Estimated by a model fitted to DFT

zinc blende Si₀.₅Ge₀.₅, Hᵢ–F(Ge) complex, compositionally ordered alloy | ML-predicted hybrid DFT (HSE06) | E_bind (energy released on pairing) for F(Ge)⁺ + Hᵢ⁺ → (F(Ge)-Hᵢ)²⁺: 2 eV
ZB gallium(III) arsenide, Naᵢ–N(As) complex | ML-hybrid DFT (HSE06) | E_bind (energy released on pairing) for N(As)⁰ + Naᵢ⁺ → (N(As)-Naᵢ)⁺: -0.13 eV
alpha-quartz SiO2 (space group P3221), Cu on Si's site next to interstitial Cr | ML-estimated hybrid DFT (HSE06) | E_bind (energy released on pairing) for Cu(Si)⁻ + Crᵢ⁺ → (Cu(Si)-Crᵢ)⁰: 4.06 eV
diamond cubic Si (space group Fd-3m), Pd on Si's site next to interstitial Cu | ML-hybrid DFT (HSE06) | E_bind (energy released on pairing) for Pd(Si)⁻ + Cuᵢ⁰ → (Pd(Si)-Cuᵢ)⁻: 1.05 eV
A-type lanthanum(III) oxide, Zr(La)–Zn(La) complex | ML-predicted hybrid DFT (HSE06) | E_bind (energy released on pairing) for Zn(La)⁻ + Zr(La)⁺ → (Zn(La)-Zr(La))⁰: 0.47 eV
diamond (carbon), Sn(C)–Si(C) complex | ML-predicted hybrid DFT (HSE06) | E_bind (energy released on pairing) for Si(C)⁰ + Sn(C)⁰ + 2 h⁺ → (Si(C)-Sn(C))²⁺: -1.79 eV
hexagonal germanium oxide, Zn(Ge)–Nb(Ge) complex | ML-estimated hybrid DFT (HSE06) | E_bind (energy released on pairing) for neutral defects: 3.9 eV
c-indium sesquioxide, W(In)–Ca(In) complex | ML-predicted hybrid DFT (HSE06) | E_bind (energy released on pairing) for Fermi energy at mid-gap: 1.35 eV
4H-silicon carbide (space group #186), Ga(C)–Au(Si) complex | ML-hybrid DFT (HSE06) | E_bind (energy released on pairing) for Au(Si)⁰ + Ga(C)⁰ → (Au(Si)-Ga(C))⁰: 1.99 eV
C-type scandium(III) oxide, Cᵢ–Beᵢ complex | estimated hybrid DFT (HSE06) | E_bind (energy released on pairing) for Beᵢ⁰ + Cᵢ²⁻ → (Beᵢ-Cᵢ)²⁻: 1.35 eV
alpha-aluminium oxide, Oᵢ–W(Al) complex | estimated hybrid DFT (HSE06) | E_bind (energy released on pairing) for W(Al)⁺ + Oᵢ²⁻ → (W(Al)-Oᵢ)⁻: 2.05 eV
2H-aluminum nitride, Mn(Al)–As(N) complex | ML-predicted hybrid DFT (HSE06) | E_bind (energy released on pairing) for As(N)⁰ + Mn(Al)⁺ → (As(N)-Mn(Al))⁺: 1.36 eV
germanium-I, In(Ge)–Al(Ge) complex | ML-predicted hybrid DFT (HSE06) | E_bind (energy released on pairing) for Al(Ge)⁻ + In(Ge)⁻ + 2 h⁺ → (Al(Ge)-In(Ge))⁰: -0.12 eV
monoclinic zirconium oxide (space group #14), vanadium interstitial adjacent to the Mn interstitial | ML-predicted hybrid DFT (HSE06) | E_bind (energy released on pairing) for Mnᵢ⁻ + vanadiumᵢ⁰ → (Mnᵢ-vanadiumᵢ)⁻: 0.68 eV
2H-molybdenum(IV) sulfide, Beᵢ–Cl(S) complex | estimated hybrid DFT (HSE06) | E_bind (energy released on pairing) for Fermi energy at the valence band edge: -0.8 eV
wurtzite zinc(II) oxide, Na(Zn)–C(Zn) complex | surrogate hybrid DFT (HSE06) | E_bind (energy released on pairing) for neutral defects: 3.44 eV
beta-Ga2O3 (space group C2/m), La on Ga's site next to N on O's site | ML-hybrid DFT (HSE06) | E_bind (energy released on pairing) for La(Ga)⁰ + N(O)⁻ → (La(Ga)-N(O))⁻: -0.33 eV
tetragonal rutile stannic oxide, Niᵢ–N(O) complex | ML-hybrid DFT (HSE06) | E_bind (energy released on pairing) for N(O)³⁺ + Niᵢ²⁺ → (N(O)-Niᵢ)⁵⁺: -1.26 eV
cubic yttrium(III) oxide, Liᵢ–Te(O) complex | surrogate hybrid DFT (HSE06) | E_bind (energy released on pairing) for Te(O)⁰ + Liᵢ⁺ → (Te(O)-Liᵢ)⁺: 0.3 eV
zirconium orthosilicate (space group #141), Sn(Si)–Mg(Zr) complex | ML-estimated hybrid DFT (HSE06) | E_bind (energy released on pairing) for neutral defects: 0.45 eV
zinc blende indium(III) phosphide (space group #216), Feᵢ–W(In) complex | ML-predicted hybrid DFT (HSE06) | E_bind (energy released on pairing) for W(In)⁺ + Feᵢ⁺ → (W(In)-Feᵢ)²⁺: 0.12 eV
beta-Si3N4 (space group P63/m), Nb on Si's site next to interstitial Cr | ML-predicted hybrid DFT (HSE06) | E_bind (energy released on pairing) for Nb(Si)⁺ + Crᵢ⁺ → (Nb(Si)-Crᵢ)²⁺: -0.01 eV
hafnium dioxide (space group #29), Oᵢ–Lu(Hf) complex | ML-predicted hybrid DFT (HSE06) | E_bind (energy released on pairing) for Lu(Hf)⁻ + Oᵢ²⁻ → (Lu(Hf)-Oᵢ)³⁻: 0.07 eV
Si2N2O (space group Cmc21), N on O's site next to Zn on Si's site | surrogate hybrid DFT (HSE06) | E_bind (energy released on pairing) for N(O)⁺ + Zn(Si)⁺ → (N(O)-Zn(Si))²⁺: 2.66 eV
cubic zinc telluride, Hᵢ–Cl(Te) complex | ML-predicted hybrid DFT (HSE06) | E_bind (energy released on pairing) for Cl(Te)⁺ + Hᵢ⁺ → (Cl(Te)-Hᵢ)²⁺: 0.21 eV
boron nitride (space group #216), Feᵢ–Sr(B) complex | surrogate hybrid DFT (HSE06) | E_bind (energy released on pairing) for Fermi energy at mid-gap: 1.52 eV
rhombohedral lanthanum aluminum oxide (space group #167), Cd(Al)–Be(Al) complex | surrogate hybrid DFT (HSE06) | E_bind (energy released on pairing) for neutral defects: 0.67 eV
calcium fluoride (space group #225), Mg(Ca)–As(Ca) complex | ML-estimated hybrid DFT (HSE06) | E_bind (energy released on pairing) for Fermi energy at the conduction band edge: 0.19 eV
anatase titania (space group #141), Fᵢ–Se(O) complex | estimated hybrid DFT (HSE06) | E_bind (energy released on pairing) for Se(O)⁶⁺ + Fᵢ⁻ → (Se(O)-Fᵢ)⁵⁺: 1.24 eV
wurtzite beryllia, vanadium interstitial adjacent to S at the O position | ML-hybrid DFT (HSE06) | E_bind (energy released on pairing) for S(O)⁰ + vanadiumᵢ³⁻ → (S(O)-vanadiumᵢ)³⁻: 1.16 eV
IGZO (space group #10), Sn(Ga)–Mn(In) complex, compositionally ordered alloy | ML-estimated hybrid DFT (HSE06) | E_bind (energy released on pairing) for Fermi energy at the valence band edge: -0.51 eV
2H-WS2 (space group P63/mmc), Ti on W's site next to interstitial Na | ML-predicted hybrid DFT (HSE06) | E_bind (energy released on pairing) for Fermi energy at the valence band edge: 0.41 eV